Learned estimates of DFT results for possibly hypothetical materials (not first-principles results):

When the (11-20) Ca2Y2Hf4N7 surface (#156) is calculated with ML-DFT-r2SCAN, the E_vac − EF is 2.62 eV.

We ran ML-DFT (LDA) on the (0001) Ca3Au2As surface (#164) and found that its E_vac − EF is 2.90 eV.